Formula	Method	Remark	Work of separation [J/m^2]
R-3 MgPdF6(01-12) deposited on P4_2/mnm TiO2(101)	ML-r2SCAN+rVV10	this method failed a lab check	1.07
Pm-3m LaCd(100) deposited on Pmc2_1 AlInN2(010) [wurtzite (10-10)]	ML-r2SCAN+rVV10	this method failed a lab check	2.78
P-3m1 PtSe2(0001) deposited on P4_2/mnm GeO2(100)	ML-r2SCAN+rVV10	this method failed a lab check	0.31
P63/mmc Pm(0001) on P63mc AlN(10-10)	ML-r2SCAN+rVV10	this method failed a lab check	2.44